Estimates, from a fitted model

Columns: ML-estimated atomic volume [Å³/atom]; ML-estimated Debye temperature [kelvins]; ML-estimated thermal conductivity κ [W/(m K)]; ML-estimated bulk modulus K [GPa]
Nd3VO8H3 11.5, 398, 1.5, 103
AuIF6 (P2_1) 16.3, 148, 0.63, 16.6
Er2S2CN2 18.2, 259, 4.1, 87
ErYS2O9 13.1, 411, 3.1, 80
CeSbO3 15.8, 322, 2.0, 85
Tm2Zn6Ge3 17.9, 327, 6.8, 85
Ni2BaGe2O7 13.0, 392, 3.2, 75
NdSn2Au 24, 208, 17, 80
LaZn6IO7 15.0, 329, 2.4, 97
Ta2Tb4Na2Cs2O13 15.5, 346, 1.2, 96
SiMo2H18O6F4 9.2, 308, 1.6, 19.4
Mn2Ca2As3 22, 289, 3.2, 53
ScC3O6 12.9, 427, 4.8, 51
YDy2O2 18.7, 316, 11, 92
GaCa4B3O10 11.9, 513, 2.4, 98
TcRe3Sm9LiO28 13.0, 360, 2.0, 117
CoCsBr3 31, 130, 0.76, 15.8
V2As3O10 12.9, 367, 3.0, 40.0
BH2Cl4O4 16.9, 198, 1.5, 9.6
HgH4NF4 10.4, 211, 0.9, 27.2
DyAs2H3S8 21, 216, 1.4, 19.9
Ag3AlP2O8 12.4, 331, 1.0, 78
Ta6Zr2Ba4Te2S27 24, 223, 0.9, 35.9
H9C3SIO2 (C2/c) 11.8, 223, 1.4, 11.5